ML-DFT-r2SCAN gives Rh3Si7 (Im-3m) a resistivity ρ at 300 K of 41 μΩ-cm.